Output of a DFT surrogate for known or invented materials (not calculations):

crystal & space group & theory & remark & top zone-centre optical mode [1/cm] \\
\hline
GaCuS2 & P-4m2, No. 115 & ML-r2SCAN & without LO-TO splitting & 363 \\
InYPbCl6 & P-31c, No. 163 & ML-r2SCAN+rVV10 & without LO-TO splitting & 264 \\
CaO2 & I41/acd, No. 142 & ML-r2SCAN & without LO-TO splitting & 924 \\
SeTiF6 & P-1, No. 2 & ML-r2SCAN+U & without LO-TO splitting & 666 \\